Estimated by a model fitted to DFT

estimated DFT-r2SCAN gives vacancy-mediated vanadium diffusion on the C sublattice in rock-salt titanium monocarbide (Fm-3m, #225) a migration barrier of 4.57 eV. ML-estimated HSE06 predicts that the Ga interstitial, q = -1 in GeO2 (α-quartz) has a migration barrier of 1.14 eV. estimated HSE06 gives vacancy-mediated O_Si (V_Si partner) carrying total charge 0 in SiC (F-43m) (3C) an activation energy for migration of 7.08 eV. estimated r2SCAN gives the +1 state of Co on interstitial sites in TiO2 (rutile) a migration barrier of 0.89 eV. ML-predicted r2SCAN gives interstitial I atoms [-1] in AlN (P63mc) (wurtzite) a migration barrier of 1.28 eV. ML-predicted HSE06 gives migration of interstitial arsenic in InGaZnO4 (P2/m) (ordered crystalline, charge +1) a migration barrier of 0.85 eV. estimated r2SCAN predicts that As_int(+1) in HfZrO4 (ordered ferroelectric) has a diffusion barrier of 1.27 eV. surrogate r2SCAN predicts that the interstitial Al atom [-1] in zinc-blende ZnTe has an activation energy for migration of 0.92 eV. surrogate r2SCAN predicts that vanadium interstitial migration in aluminum arsenide (singly positive) has a migration barrier of 1.12 eV. ML-predicted r²SCAN predicts that interstitial vanadium diffusion in β-gallium oxide (q = +2) has a migration barrier of 0.89 eV. estimated r2SCAN predicts that Ge migration by the vacancy mechanism in BeO (P63mc) (wurtzite, on Be's site, paired with a vacancy of Be, charge -2) has a migration enthalpy of 2.24 eV. ML-predicted HSE06 predicts that W atom at an interstitial site carrying total charge +4 in monoclinic ZrO2 has a migration barrier of 2.45 eV. ML-r2SCAN gives Ba(i)^+2 in hexagonal La2O3 a hopping barrier for long-range diffusion of 1.42 eV. ML-r2SCAN predicts that Ti_B–V_B pair, q = -2 in BAs (F-43m) (zinc-blende) has a migration enthalpy of 3.69 eV. ML-HSE06 gives Ti migration by the interstitial mechanism in C (Fd-3m) (diamond-cubic, charge +2) a migration energy of 2.27 eV. ML-HSE06 gives interstitially diffusing N [+1] in SiO2 (α-quartz) a diffusion barrier of 1.61 eV.